Machine-learning estimates, not calculations

Crystal	Space group	Case	Method	Remark	Result
HfZrO4	Pc, No. 7	germanium-nitrogen pair (Ge_Hf–N_O), an ordered alloy	ML-predicted HSE06 hybrid DFT	shallow levels aren't counted	(1-/1+) level relative to the valence band maximum 2.14 eV
A-type La2O3	-	iodine-iron pair (I_O–Fe_i)	ML-estimated HSE06 hybrid DFT	shallow levels aren't counted	(1+/2+) level relative to the valence band maximum 3.25 eV
tetragonal rutile SnO2	-	arsenic-boron pair (As_O–B_Sn)	estimated HSE06 hybrid DFT	shallow levels aren't counted	(2+/4+) level relative to the valence band maximum 1.39 eV
β-Si3N4	P63/m, No. 176	boron-lithium pair (B_Si–Li_i)	ML-estimated HSE06 hybrid DFT	shallow levels aren't counted	(0/1+) level relative to the valence band maximum 0.15 eV
c-In2O3	-	fluorine-manganese pair (F_i–Mn_i)	estimated HSE06 hybrid DFT	shallow levels aren't counted	(0/1+) level relative to the valence band maximum 2.31 eV
monoclinic ZrO2	P21/c	Re on Zr's site next to interstitial O	surrogate HSE06 hybrid DFT	shallow levels aren't counted	(2-/1-) level relative to the valence band maximum 4.06 eV
α-quartz SiO2	P3221, No. 154	carbon-zinc pair (C_O–Zn_Si)	ML-predicted HSE06 hybrid DFT	shallow levels aren't counted	acceptor ionization energy (1-/0) 4.32 eV
wurtzite GaN	-	carbon-chlorine pair (C_N–Cl_i)	estimated HSE06 hybrid DFT	shallow levels aren't counted	(0/1+) level relative to the valence band maximum 0.52 eV
molybdenite (MoS2)	P63/mmc, No. 194	niobium-tantalum pair (Nb_Mo–Ta_Mo)	ML-predicted HSE06 hybrid DFT	shallow levels aren't counted	(2-/1-) level relative to the valence band maximum 0.36 eV
cuprite Cu2O	-	germanium-magnesium pair (Ge_Cu–Mg_Cu)	ML-predicted HSE06 hybrid DFT	shallow levels aren't counted	(1+/2+) level relative to the valence band maximum 0.94 eV
4H-SiC	P63mc, No. 186	gold-magnesium pair (Au_C–Mg_Si)	estimated HSE06 hybrid DFT	shallow levels aren't counted	acceptor ionization energy (1-/0) 1.25 eV
α-Al2O3	R-3c	S on O's site next to Zn on Al's site	estimated HSE06 hybrid DFT	shallow levels aren't counted	(3+/5+) level relative to the valence band maximum 0.23 eV